Estimated by a model fitted to DFT

surrogate r²SCAN+rVV10 gives the Si-terminated W5Si3-structured pentatungsten trisilicide (110)/niobium(110) interface (remark: this method has passed no lab check, and failed one on pairs that react) a work of separation of 4.2 J/m².
surrogate r²SCAN+rVV10 predicts that monoclinic titanium monoxide (201̄) deposited on NaCl-type indium monotelluride (111) has a work of separation of 1.7 J/m².
surrogate r²SCAN+rVV10 predicts that orthorhombic palladium monosilicide (101) deposited on L12-ordered CuAu₃(110) has a work of separation of 2.4 J/m².
surrogate r²SCAN+rVV10 predicts that monoclinic barium orthotitanate (001) deposited on trigonal Mg₃Nb₆O₁₁(101̄0) has a work of separation of 1.7 J/m².
surrogate r²SCAN+rVV10 gives rhombohedral zinc hexafluorostannate (011̄2) deposited on tetragonal Si₃Ge(112) [diamond structure (110)] a work of separation of 0.9 J/m².
surrogate r²SCAN+rVV10 predicts that the silicon carbide (101̄0) (4H type)/titanium nitride (001) interface (remark: this method failed its lab check) has a work of separation of 2.2 J/m².
surrogate r²SCAN+rVV10 predicts that the germanium dioxide (100) (rutile type)/CuAu(101) interface (remark: this method failed a lab check: a work of adhesion's change between two substrates) has a work of separation of 0.6 J/m².
surrogate r²SCAN+rVV10 gives tetragonal tin(110) deposited on hexagonal magnesium(0001) a work of separation of 1.3 J/m².
surrogate r²SCAN+rVV10 predicts that Pm-3m AuZn(110) on I4/mmm MoSi2(101) has a work of separation of 2.6 J/m².
surrogate r²SCAN+rVV10 predicts that the gallium oxide (112̄0) (corundum type)/strontium(111) interface (remark: this method failed a lab check: a work of adhesion's change between two substrates) has a work of separation of 2.4 J/m².
surrogate r²SCAN+rVV10 predicts that I4/mcm Hf2Ge(112) on P6/mmm FeSn(10-10) has a work of separation of 3 J/m².
surrogate r²SCAN+rVV10 gives rhombohedral Ba₂NF(0001) deposited on tetragonal copper gallium diselenide (110) a work of separation of 0.6 J/m².
surrogate r²SCAN+rVV10 gives P63/mmc Ta2AlC(0001) on R-3m NaN3(11-20) (remark: this method failed a lab check: work of separation) a work of separation of 0.8 J/m².
surrogate r²SCAN+rVV10 gives P63/mmc Hf(0001) on Pa-3 CuS2(110) a work of separation of 4.8 J/m².
surrogate r²SCAN+rVV10 gives cubic trivanadium silicide (100) deposited on WC-type zirconium monotelluride (112̄0) a work of separation of 2.4 J/m².
surrogate r²SCAN+rVV10 predicts that P6/mmm TaB2(10-11) on Fm-3m HfO2(111) (remark: this method failed a lab check: work of separation) has a work of separation of 1 J/m².
surrogate r²SCAN+rVV10 predicts that tetragonal Nb₂₁S₈(110) deposited on monoclinic Cu₆Sn₅(001) has a work of separation of 3.6 J/m².
surrogate r²SCAN+rVV10 gives orthorhombic Ag₃Sn(100) deposited on trigonal titanium ditelluride (0001) a work of separation of 0.7 J/m².
surrogate r²SCAN+rVV10 predicts that bct indium(101) deposited on rhombohedral cadmium chloride (0001) (remark: this method failed a lab check: work of separation) has a work of separation of 0.2 J/m².
surrogate r²SCAN+rVV10 predicts that I4/mmm TiAl3(101) on C2/m CoGe(110) has a work of separation of 3.8 J/m².
surrogate r²SCAN+rVV10 predicts that cubic lead sulfide (111) deposited on rhombohedral RbPrSe₂(0001) has a work of separation of 0.9 J/m².
surrogate r²SCAN+rVV10 predicts that hexagonal close-packed lutetium(101̄0) deposited on cubic ytterbium(100) has a work of separation of 1.8 J/m².
surrogate r²SCAN+rVV10 gives cubic TiW(100) [bcc (100)] deposited on orthorhombic dinickel silicide (101) a work of separation of 4.4 J/m².
surrogate r²SCAN+rVV10 predicts that body-centered cubic lithium(100) deposited on cubic antiperovskite Ca₃PN(100) (remark: this method failed a lab check: work of separation) has a work of separation of 1 J/m².
surrogate r²SCAN+rVV10 gives trirutile magnesium antimonate (101) deposited on orthorhombic silver metagermanate (010) a work of separation of 1.6 J/m².
surrogate r²SCAN+rVV10 gives C2/m Sr2Ru3O10(100) on P63/mmc InGaO3(0001) (remark: this method failed a lab check: work of separation) a work of separation of 1.1 J/m².
surrogate r²SCAN+rVV10 gives trigonal titanium diselenide (0001) deposited on trigonal discandium carbide (101̄0) a work of separation of 1.9 J/m².
surrogate r²SCAN+rVV10 gives hexagonal zirconium(101̄0) deposited on orthorhombic silver sulfate (111) (remark: this method failed a lab check: work of separation) a work of separation of 3.5 J/m².
surrogate r²SCAN+rVV10 predicts that P63/mcm Y5Ge3(10-10) on I41/amd Sn(101) has a work of separation of 2.2 J/m².
surrogate r²SCAN+rVV10 predicts that cubic titanium carbide (100) deposited on rhombohedral RbSmSe₂(0001) (remark: this method failed a lab check: work of separation) has a work of separation of 0.3 J/m².
surrogate r²SCAN+rVV10 gives monoclinic hafnium trisulfide (001) deposited on hexagonal aluminum nitride (112̄0) a work of separation of 0.4 J/m².
surrogate r²SCAN+rVV10 predicts that Fm-3m SnTe(111) on P43212 SiO2(100) has a work of separation of 2 J/m².